# A fitted model's guesses (not calculations)

We ran ML-r2SCAN+rVV10 with HSE06 band edges on a film of scheelite CaWO4(001) on cubic Cs2SnCl6(111) and found that its valence band offset of CaWO4 with respect to Cs2SnCl6 is -0.13 eV.
We ran ML-r2SCAN+rVV10 with HSE06 band edges on a film of rock-salt MgO(100) on tetragonal Ba2CaWO6(110) and found that its valence band offset of MgO with respect to Ba2CaWO6 is 0.42 eV.
When Pnma Ca2Si(001) on R-3m RbErS2(10-14) is calculated with ML-r2SCAN+rVV10 with HSE06 band edges (remark: 4f levels left out), the valence band offset of Ca2Si with respect to RbErS2 is 2.72 eV.
We ran ML-r2SCAN+rVV10 with HSE06 band edges on a film of rock-salt MgO(100) on orthorhombic Si2CN4(100) and found that its valence band offset of MgO with respect to Si2CN4 is -1.07 eV.